Rough figures, taken from calculations and perturbed at random

- monoclinic HfO2, substitutional Si on the Hf site next to the F_i defect: approximate HSE06 (remark: the host may rearrange around Si_Hf–F_i(0); Si_Hf–F_i can rearrange into a lower defect; the host may rearrange around F_i(0); F_i can rearrange into a lower defect) binding energy (positive if they attract) (between neutral defects) 0.87 eV
- 4H-SiC, complex of a vacant silicon site and interstitial fluorine: approximate HSE06 (remark: v_Si–F_i(+1) can rearrange into a lower defect; v_Si–F_i can rearrange into a lower defect) transition level for +1/0 relative to the VBM 0.26 eV
- monoclinic ZrO2 (space group P21/c), La on Zr's site: approximate HSE06 (remark: the host may rearrange around La_Zr(+1); the host may rearrange around La_Zr(+2)) transition level below conduction band (+2/+1) 4.93 eV